At the ML-r2SCAN+U level, Sr2Ca3FeSbPtO11 (P-1) (at 300 K) shows a lattice thermal diffusivity of 1.0 mm²/s.